Estimates for ideal, clean interfaces

ML-estimated r2SCAN+rVV10 gives cubic NiMnSb(110)/hexagonal InN(11-20) (remark: this method failed a lab check: work of separation) a work of separation of 1.8 J/m².
ML-estimated r2SCAN+rVV10 gives Cmcm ScGe2(010) on Fm-3m La(110) a work of separation of 2.8 J/m².
ML-estimated r2SCAN+rVV10 gives trigonal SnSe2(0001)/tetragonal ZnCN2(110) a work of separation of 0.3 J/m².
ML-estimated r2SCAN+rVV10 gives P63/mmc MgMoN2(0001) on Fddd Ag2SeO4(001) a work of separation of 1.8 J/m².
ML-estimated r2SCAN+rVV10 gives hexagonal Tl(10-11)/tetragonal RbAlF4(100) (remark: this method failed a lab check: work of separation) a work of separation of 0.3 J/m².
ML-estimated r2SCAN+rVV10 gives orthorhombic ZrSi(001)/cubic DyH2(111) a work of separation of 1.8 J/m².
ML-estimated r2SCAN+rVV10 predicts that P-3m1 CaMg2N2(10-11) on I41/a SrZnF4(101) has a work of separation of 1.6 J/m².
ML-estimated r2SCAN+rVV10 gives Fm-3m Co(111) on Pnma SrV2O6(100) (remark: this method failed a lab check: work of separation) a work of separation of 0.7 J/m².
ML-estimated r2SCAN+rVV10 predicts that Ag(001) bonded to Ta2O5(111) (remark: this method failed a lab check: a work of adhesion's change between two substrates) has a work of separation of 0.6 J/m².
ML-estimated r2SCAN+rVV10 predicts that tetragonal Ba2ZnN2(001)/orthorhombic PbZrO3(001) has a work of separation of 2.9 J/m².
ML-estimated r2SCAN+rVV10 gives Fm-3m ScB12(100) on I4/mmm TiAl3(001) a work of separation of 4.3 J/m².
ML-estimated r2SCAN+rVV10 predicts that R-3m KLaS2(10-14) on P63/mmc WSe2(0001) has a work of separation of 0.4 J/m².
ML-estimated r2SCAN+rVV10 gives P63/mmc Sr(10-11) on Cmc21 WP2(111) a work of separation of 2.4 J/m².
ML-estimated r2SCAN+rVV10 predicts that tetragonal BaTiO3(110)/tetragonal Bi2O2Te(103) has a work of separation of 0.8 J/m².
ML-estimated r2SCAN+rVV10 predicts that hexagonal SrAg5(0001)/tetragonal Sr4As2O(001) (remark: this method failed a lab check: work of separation) has a work of separation of 1 J/m².
ML-estimated r2SCAN+rVV10 gives I41/amd Sn(101) on Pnma LaInO3(110) (remark: this method failed a lab check: work of separation) a work of separation of 1 J/m².
ML-estimated r2SCAN+rVV10 gives rhombohedral Ti5Al2C3(0001)/monoclinic Co2Al9(011) a work of separation of 3.8 J/m².
ML-estimated r2SCAN+rVV10 predicts that orthorhombic AuSn4(010)/rhombohedral TlBiTe2(10-14) (remark: this method failed a lab check: work of separation) has a work of separation of 0.6 J/m².
ML-estimated r2SCAN+rVV10 gives cubic LaZn(110)/cubic TiN(100) a work of separation of 1.5 J/m².
ML-estimated r2SCAN+rVV10 gives cubic CuAu3(110)/tetragonal MoO2(100) a work of separation of 1.1 J/m².
ML-estimated r2SCAN+rVV10 predicts that rhombohedral CuFeO2(01-12)/cubic ScNiBi(100) has a work of separation of 1.5 J/m².
ML-estimated r2SCAN+rVV10 gives V(110) bonded to Ta3N5(110) (remark: this method failed its lab check) a work of separation of 3.8 J/m².
ML-estimated r2SCAN+rVV10 predicts that Fm-3m Rh(100) on P-3m1 CaZn2As2(10-11) (remark: this method failed a lab check: work of separation) has a work of separation of 2.3 J/m².
ML-estimated r2SCAN+rVV10 gives cubic Co(100)/rhombohedral MgTiO3(01-12) (remark: this method failed a lab check: work of separation) a work of separation of 1.4 J/m².